La-terminated La2SiO5(010) covered by Ca(001) | ML-r2SCAN+rVV10 with HSE06 band edges | electron barrier 1.10 eV